V2Y21B6 (space group Fm-3m) by ML-r2SCAN (remark: probably metallic, and in good metals electrons carry most of the heat) -> minimal lattice thermal conductivity (k_min) 0.632 W/(m·K)
Pt3PdSb8 (space group No. 115) by ML-r2SCAN (remark: probably metallic, and in good metals electrons carry most of the heat) -> minimal lattice thermal conductivity (k_min) 0.603 W/(m·K)
Ir2Co3Si (space group No. 194) by ML-r2SCAN (remark: probably metallic, and in good metals electrons carry most of the heat) -> minimal lattice thermal conductivity (k_min) 1.16 W/(m·K)
Sr2La2CuMnO8 (space group No. 12) by ML-r2SCAN+U -> minimal lattice thermal conductivity (k_min) 1.30 W/(m·K)